GeC (space group P3m1), interstitial Ge, in the growth that favours it most; ML-r²SCAN with HSE06 band edges (remark: further charges may be stable); formation energy with Fermi level in mid gap: 7.67 eV